Learned estimates of DFT results for possibly hypothetical materials.

ML-r2SCAN meta-GGA run on a-SiO2/a-HfO2 heterostructure with a ternary oxide interlayer of 75 cation% Sr and 25 cation% Nb (remark: a learned potential made the glass; this method failed a lab check; the HfO2 is largely crystalline) finished: gate threshold voltage shift = -0.963 V
ML-HSE06 with spin–orbit coupling run on germanium/Zn0.5625Mg0.4375S0.3125Se0.5Te0.1875, pseudomorphic on Si(001) (remark: this method failed a lab check) finished: conduction band discontinuity ΔEc (positive if higher in Zn0.5625Mg0.4375S0.3125Se0.5Te0.1875) = 0.02 eV
ML-r2SCAN+rVV10 with HSE06 band edges run on cubic strontium sulfide (100) grown on cubic rubidium bromide (100) finished: valence band discontinuity ΔEv (positive if higher in SrS) = 1.72 eV
an ML model of the study of a defect (r2SCAN, against HSE06's band edges) run on orthorhombic LiPtRhO4 (No. 74), F-for-O substitution (remark: further charges may be stable) finished: formation energy of the defect with the Fermi level at mid-gap, under growth conditions that favour it = 1.66 eV
ML-HSE06 hybrid DFT run on triclinic C16H12Cl2O2S (No. 2) finished: predicted Eg = 3.99 eV
ML-r2SCAN+rVV10 run on monoclinic CsGaSnS4(121) surface (No. 13), from the bulk band edges finished: ionisation energy = 6.18 eV
ML-r2SCAN+rVV10 run on orthorhombic BaDy4Al2CoSe2 (No. 65), neutral Se vacancy, Se-rich finished: formation energy E_f = 4.99 eV
ML-HSE06 hybrid DFT run on tetragonal K2PdSi5S12 (No. 140) (remark: without LO-TO splitting) finished: highest phonon wavenumber at q = 0 (without LO–TO splitting) = 642 cm-1
ML-r2SCAN meta-GGA run on YAu4Zn2 (I4/mmm) finished: predicted Eg = 0.00 eV
ML-r2SCAN+rVV10 run on orthorhombic CaInAgS3 (No. 31) (remark: without LO-TO splitting) finished: highest phonon wavenumber at q = 0 (without LO–TO splitting) = 342 cm-1
ML-r2SCAN meta-GGA run on triclinic Mn17Ti15N32 (No. 1) finished: shear modulus μ = 118 GPa
ML-PBEsol with spin–orbit coupling run on cubic PdIr5S8 (No. 216) finished: electron-phonon resistivity at 300 K = 136 μΩ cm